Estimates, from a fitted model

Table. ML-estimated bulk modulus K [GPa].
Pr₂Si₄O₆B | 109
Nb₃C | 218
SmRh₂Te₂ | 93
Ni₄Sn₂.₄Sb₉.₆ | 81
EuFe(SiO3)2 | 110
Mn₂KTe₄ | 22.1
CsTa₃O₈ | 101
Y₂Mo | 67
CaVAgS₄ | 42.7
TiAsIn | 87
SrNi₂S₄ | 58
Fe₂Pt₃O₈ | 214
Ba₃Sc₂F₁₂ | 56
FePRu | 221
Ca₀.₆Sr₀.₄Zn₂ | 43.6
Cd2SiH8O8 | 47.1
Zr₇Te₁₂ | 36.4
Ba₀.₄₂Ni₄Sb₁₀.₂₄Sn₁.₇₆ | 79
Zn₂FeH₆ | 73
Pd₀.₅₅Ni₀.₄₅ | 182
GaBMo | 223
GdTc₂ | 146
Pt(CN)₂ | 27.3
ReS₂Cl₁₂ (R3̄c) | 11.0